Output of a DFT surrogate (not simulated directly).

ML-r2SCAN with HSE06 band edges run on InAlAs2(001)–PtBi2 interface (remark: this method failed a lab check) finished: Φ_Bn = 0.7 eV